# Neural-network predictions for real and hypothetical materials (not simulated directly)

ML-r2SCAN predicts that the (100) TiNiPd2Pt2 surface (Pmc21) has a γ_surf of 1.9 J/m2. ML-r2SCAN gives the (100) Na3AgCd2As2O surface (Immm) a γ_surf of 0.5 J/m2. ML-r2SCAN predicts that the (0001) ZrTiZn surface (P63/mmc) has a γ_surf of 1.9 J/m2. ML-r2SCAN+rVV10 predicts that the (100) K2CeSe3 surface (C2/m) has a γ_surf of 0.4 J/m2.